Neural-network predictions for materials that may not exist

| crystal | method | remark | elastic modulus (E) [GPa] |
|---|---|---|---|
| glassy Al$_{0.48}$Ti$_{0.37}$Zr$_{0.15}$O$_{1.631}$N$_{0.086}$ | ML-r2SCAN+rVV10 | a learned potential made the glass | 145 |